Estimated by a model fitted to DFT

Q: What does surrogate HSE give for the (N_{O}–F_{O}) defect complex in cuprite (red copper oxide) (remark: shallow levels aren't counted)?
A: The ε(0/+) − Ev is 0.22 eV.

Task: estimate the surrogate HSE result for the (Mn_{Si}–Ba_{Si}) defect complex in hafnon (hafnium(IV) silicate) (remark: shallow levels aren't counted).
Answer: ε(2−/−) − Ev 2.9 eV

Task: estimate the ML-estimated HSE result for the (O_{i}–Sc_{Hf}) defect complex in ordered Hf0.5Zr0.5O2 (Pc, #7) (chemically ordered alloy) (remark: shallow levels aren't counted).
Answer: ε(−/+) − Ev 1.23 eV

Q: What does ML-HSE give for the (F_{i}–V_{C}) defect complex in 4H-carborundum (P63mc, #186) (remark: shallow levels aren't counted)?
A: The ε(2+/3+) − Ev is 0.43 eV.

Task: estimate the estimated HSE result for the (Ni_{i}–H_{i}) defect complex in cubic boron monoarsenide (F-43m, #216) (remark: shallow levels aren't counted).
Answer: ε(−/0) − Ev 0.89 eV

Q: What does ML-predicted HSE give for the (H_{i}–Br_{C}) defect complex in C (carbon) (Fd-3m, #227) (remark: shallow levels aren't counted)?
A: The ε(0/+) − Ev is 3.26 eV.

Q: What does estimated HSE give for a vanadium interstitial defect adjacent to a substitutional chlorine dopant in Ge (germanium) (remark: shallow levels aren't counted)?
A: The ε(+/2+) − Ev is 0.14 eV.

Q: What does ML-estimated HSE give for Y on Zn's site next to interstitial K in zinc-blende ZnS (F-43m) (remark: shallow levels aren't counted)?
A: The ε(0/2+) − Ev is 2.64 eV.

Q: What does surrogate HSE give for O on N's site next to interstitial Ni in wurtzite AlN (P63mc) (remark: shallow levels aren't counted)?
A: The ε(−/0) − Ev is 5.04 eV.

Q: What does ML-estimated HSE give for the (Nb_{In}–N_{P}) defect complex in InP (indium monophosphide) (remark: shallow levels aren't counted)?
A: The ε(0/+) − Ev is 0.82 eV.

Q: What does ML-HSE give for the (C_{i}–Ba_{Al}) defect complex in theta-aluminum(III) oxide (remark: shallow levels aren't counted)?
A: The ε(3−/2−) − Ev is 5.71 eV.

Task: estimate the ML-predicted HSE result for the (C_{i}–Be_{Si}) defect complex in low quartz (silicon(IV) oxide) (remark: shallow levels aren't counted).
Answer: ε(2−/−) − Ev 6.64 eV

Task: estimate the ML-HSE result for the (Nb_{Ga}–In_{Ga}) defect complex in GaP (gallium monophosphide) (remark: shallow levels aren't counted).
Answer: ε(+/2+) − Ev 0.6 eV

Q: What does ML-predicted HSE give for the (Zr_{i}–Nb_{Zr}) defect complex in m-zirconium(IV) oxide (remark: shallow levels aren't counted)?
A: The ε(−/0) − Ev is 4.68 eV.

Q: What does ML-HSE give for the (O_{i}–C_{In}) defect complex in cubic diindium trioxide (remark: shallow levels aren't counted)?
A: The ε(2+/3+) − Ev is 0.51 eV.

Task: estimate the ML-predicted HSE result for the (P_{N}–Cu_{Ga}) defect complex in GaN (gallium mononitride) (remark: shallow levels aren't counted).
Answer: ε(3+/4+) − Ev 0.14 eV

Q: What does surrogate HSE give for the (Zn_{Sn}–Y_{Sn}) defect complex in tetragonal tin(II) oxide (remark: shallow levels aren't counted)?
A: The ε(−/0) − Ev is 0.26 eV.

Task: estimate the ML-HSE result for the (Cr_{i}–Y_{Ce}) defect complex in ceria (ceric oxide) (Fm-3m, #225) (remark: shallow levels aren't counted).
Answer: ε(2+/3+) − Ev 1.58 eV

Task: estimate the ML-predicted HSE result for the (N_{i}–Sn_{Hf}) defect complex in monoclinic hafnium(IV) oxide (remark: shallow levels aren't counted).
Answer: ε(+/2+) − Ev 2.04 eV

Q: What does surrogate HSE give for the (La_{Sn}–Ga_{Sn}) defect complex in cassiterite (tin(IV) oxide) (remark: shallow levels aren't counted)?
A: The ε(−/0) − Ev is 1.1 eV.

Q: What does ML-predicted HSE give for Mg on In's site next to interstitial F in InGaZnO4 (P2/m) (an ordered alloy) (remark: shallow levels aren't counted)?
A: The ε(−/0) − Ev is 0.96 eV.

Task: estimate the ML-estimated HSE result for Cl on O's site next to interstitial F in hexagonal La2O3 (P-3m1) (remark: shallow levels aren't counted).
Answer: ε(0/2+) − Ev 1.08 eV

Task: estimate the estimated HSE result for Sc on Si's site next to interstitial C in diamond cubic Si (Fd-3m) (remark: shallow levels aren't counted).
Answer: ε(−/0) − Ev 0.78 eV

Task: estimate the ML-estimated HSE result for a vanadium interstitial defect adjacent to sulfur-site oxygen in 2H-moly disulfide (remark: shallow levels aren't counted).
Answer: ε(+/2+) − Ev 0.82 eV

Q: What does ML-predicted HSE give for the (F_{i}–O_{N}) defect complex in BN (boron nitride) (F-43m, #216) (remark: shallow levels aren't counted)?
A: The ε(0/+) − Ev is 0.2 eV.

Q: What does ML-HSE give for the (Fe_{Mg}–F_{O}) defect complex in MgO (magnesium monoxide) (remark: shallow levels aren't counted)?
A: The ε(0/+) − Ev is 5.31 eV.

Task: estimate the ML-estimated HSE result for the (N_{i}–F_{Sb}) defect complex in GaSb (gallium(III) antimonide) (remark: shallow levels aren't counted).
Answer: ε(−/+) − Ev 0.54 eV

Q: What does ML-estimated HSE give for the (Cl_{i}–Si_{Ti}) defect complex in anatase (titanium(IV) oxide) (remark: shallow levels aren't counted)?
A: The ε(−/0) − Ev is 3.33 eV.

Q: What does estimated HSE give for the (O_{Se}–La_{W}) defect complex in 2H-tungsten(IV) selenide (P63/mmc, #194) (remark: shallow levels aren't counted)?
A: The ε(2−/−) − Ev is 1.06 eV.

Q: What does ML-estimated HSE give for the (N_{i}–B_{Ga}) defect complex in β-gallium sesquioxide (remark: shallow levels aren't counted)?
A: The ε(0/+) − Ev is 2.5 eV.

Task: estimate the estimated HSE result for the (P_{Ga}–C_{As}) defect complex in GaAs (gallium monoarsenide) (remark: shallow levels aren't counted).
Answer: ε(−/0) − Ev 1.16 eV

Task: estimate the ML-HSE result for the (Zr_{Zn}–In_{Zn}) defect complex in ZnSe (zinc monoselenide) (remark: shallow levels aren't counted).
Answer: ε(2+/3+) − Ev 1.49 eV